Rough figures, taken from calculations and perturbed at random

[approximate HSE] CuAu-type In0.5Ga0.5As, silicon–silicon defect pair (SiGa–SiIn), an ordered alloy (remark: Si_Ga–Si_In(+2) can rearrange into a lower defect): pairing energy for (Si(Ga)–Si(In))•• from Si(Ga)• + Si(In)• (> 0 is attractive) = -0.16 eV
[approximate HSE] 3C-silicon carbide, boron–boron defect pair (BC–BSi): pairing energy for (B(C)–B(Si))′′ from B(C)′ + B(Si)′ (> 0 is attractive) = -0.25 eV
[approximate HSE] monoclinic hafnium oxide, barium–tantalum defect pair (BaHf–TaHf): pairing energy for (Ba(Hf)–Ta(Hf))′ from Ba(Hf)′′ + Ta(Hf)• (> 0 is attractive) = 0.86 eV
[approximate HSE] zinc-blende gallium arsenide (space group F-43m), nitrogen–oxygen defect pair (NAs–OAs) (remark: the host may rearrange around N_As–O_As(-1); the host may rearrange around O_As(-1)): pairing energy for Fermi energy at the conduction band edge (> 0 is attractive) = 0.35 eV
[approximate HSE] wurtzite ZnO (space group P63mc), Na on Zn's site next to a vacancy of Zn (remark: the host may rearrange around Na_Zn–v_Zn(0); a level of Na_Zn may be missing): pairing energy for Fermi energy at the valence band edge (> 0 is attractive) = 1.25 eV
[approximate HSE] hexagonal La2O3 (space group P-3m1), F on O's site next to N on O's site (remark: the host may rearrange around F_O–N_O(+6); F_O–N_O(+6) may not be converged; the host may rearrange around N_O(+5); N_O(+5) may not be converged): pairing energy for (F(O)–N(O))•••••• from F(O)• + N(O)••••• (> 0 is attractive) = -0.54 eV
[approximate HSE] α-quartz silica, carbon–fluorine defect pair (CO–FO) (remark: C_O–F_O(-1) has rearranged away from the named sites): pairing energy for (C(O)–F(O))′ from C(O)× + F(O)′ (> 0 is attractive) = 5.24 eV
[approximate HSE] diamond cubic silicon, aluminum–copper defect pair (Al(Si)–Cu(i)): pairing energy for Fermi energy at the conduction band edge (> 0 is attractive) = 0.56 eV
[approximate HSE] cubic boron nitride (space group F-43m), carbon–oxygen defect pair (CB–ON): pairing energy for neutral pair from neutral constituents (> 0 is attractive) = 3.04 eV
[approximate HSE] hexagonal gallium nitride, boron–boron defect pair (BGa–BGa): pairing energy for Fermi energy at the conduction band edge (> 0 is attractive) = -0.21 eV
[approximate HSE] alpha-calcium fluoride, yttrium–vacancy defect pair (YCa–VF): pairing energy for (Y(Ca)–V(F))•• from Y(Ca)• + V(F)• (> 0 is attractive) = -0.68 eV
[approximate HSE] wurtzite aluminum nitride (space group P63mc), germanium–vacancy defect pair (GeAl–VAl) (remark: v_Al can rearrange into a lower defect): pairing energy for (Ge(Al)–V(Al))• from Ge(Al)• + V(Al)× (> 0 is attractive) = 0.53 eV
[approximate HSE] monoclinic IGZO (space group P2/m), aluminum–lithium defect pair (AlGa–LiZn), an ordered alloy: pairing energy for neutral pair from neutral constituents (> 0 is attractive) = -0.08 eV
[approximate HSE] zinc-blende boron arsenide, silicon–vacancy defect pair (SiAs–VAs) (remark: Si_As–v_As(-1) can rearrange into a lower defect; v_As(0) can rearrange into a lower defect): pairing energy for (Si(As)–V(As))′ from Si(As)′ + V(As)× (> 0 is attractive) = 0.17 eV
[approximate HSE] cubic diamond (carbon), oxygen–sulfur defect pair (OC–SC) (remark: O_C–S_C(-1) has rearranged away from the named sites): pairing energy for (O(C)–S(C))′ from O(C)′ + S(C)× (> 0 is attractive) = 5.73 eV
[approximate HSE] β-Si3N4 (space group P63/m), Hf on Si's site next to Si on N's site: pairing energy for neutral pair from neutral constituents (> 0 is attractive) = 0.58 eV
[approximate HSE] sinoite (disilicon dinitride oxide), boron–boron defect pair (BSi–BSi): pairing energy for (B(Si)–B(Si))′ from B(Si)′ + B(Si)× (> 0 is attractive) = 0.47 eV
[approximate HSE] θ-alumina, gallium–magnesium defect pair (GaAl–MgAl): pairing energy for Fermi energy at the valence band edge (> 0 is attractive) = 0.25 eV
[approximate HSE] ZrSiO4 (space group I41/amd), F on O's site next to a vacancy of Si (remark: F_O–v_Si(+1) can rearrange into a lower defect; the host may rearrange around F_O–v_Si(+1); F_O–v_Si can rearrange into a lower defect; v_Si(0) can rearrange into a lower defect; the host may rearrange around v_Si(0); v_Si can rearrange into a lower defect): pairing energy for Fermi energy at the valence band edge (> 0 is attractive) = 2.04 eV
[approximate HSE] monoclinic ZrO2 (space group P21/c), vacancy of O next to interstitial H (remark: the atom fills the vacancy): pairing energy for (V(O)–H(i))× from V(O)• + H(i)′ (> 0 is attractive) = 2.2 eV
[approximate HSE] c-indium oxide, tungsten–zirconium defect pair (WIn–ZrIn): pairing energy for neutral pair from neutral constituents (> 0 is attractive) = -0.44 eV
[approximate HSE] wurtzite beryllium oxide (space group P63mc), boron–boron defect pair (BBe–BBe): pairing energy for (B(Be)–B(Be))′ from B(Be)′ + B(Be)× (> 0 is attractive) = 2.63 eV
[approximate HSE] cubic indium phosphide (space group F-43m), magnesium–vacancy defect pair (MgIn–VIn) (remark: Mg_In–v_In can rearrange into a lower defect; v_In can rearrange into a lower defect): pairing energy for (Mg(In)–V(In))′′′ from Mg(In)′ + V(In)′′ (> 0 is attractive) = 0.09 eV
[approximate HSE] zinc-blende gallium phosphide, oxygen–sulfur defect pair (OP–SP) (remark: the host may rearrange around O_P–S_P(0)): pairing energy for (O(P)–S(P))× from O(P)′ + S(P)• (> 0 is attractive) = 0.4 eV
[approximate HSE] tetragonal hafnium silicate (space group I41/amd), hydrogen–hydrogen defect pair (H(i)–H(i)): pairing energy for Fermi energy at mid-gap (> 0 is attractive) = -0.4 eV
[approximate HSE] zinc-blende SiGe (space group F-43m), B on Si's site next to Sb on Si's site, an ordered alloy (remark: B_Si(-1) can rearrange into a lower defect): pairing energy for Fermi energy at mid-gap (> 0 is attractive) = 0.44 eV
[approximate HSE] bixbyite scandium oxide, nitrogen–zirconium defect pair (NO–ZrSc): pairing energy for (N(O)–Zr(Sc))•• from N(O)• + Zr(Sc)• (> 0 is attractive) = -0.23 eV
[approximate HSE] rutile tin dioxide, indium–indium defect pair (InSn–InSn): pairing energy for (In(Sn)–In(Sn))′ from In(Sn)′ + In(Sn)× (> 0 is attractive) = 0.55 eV
[approximate HSE] beta-gallium oxide (space group C2/m), carbon–calcium defect pair (CO–CaGa): pairing energy for neutral pair from neutral constituents (> 0 is attractive) = 1.58 eV
[approximate HSE] cubic aluminum arsenide, beryllium–vacancy defect pair (BeAl–VAl) (remark: the host may rearrange around Be_Al–v_Al(0); Be_Al–v_Al can rearrange into a lower defect; v_Al(+1) can rearrange into a lower defect; v_Al can rearrange into a lower defect): pairing energy for (Be(Al)–V(Al))× from Be(Al)′ + V(Al)• (> 0 is attractive) = 1.29 eV
[approximate HSE] zinc-blende gallium antimonide, silicon–silicon defect pair (SiSb–SiSb): pairing energy for (Si(Sb)–Si(Sb))′′ from Si(Sb)′ + Si(Sb)′ (> 0 is attractive) = -0.93 eV